# A fitted model's guesses for real and hypothetical materials

Sc2Te5 [C2/m] by ML-r²SCAN+rVV10 → estimated band gap Eg 0.15 eV
Be1 Ca1 F4 O4 S1 Sr1(116) [I-4m2, tetragonal], from the bulk band edges by ML-HSE → ionization potential (IP) 8.90 eV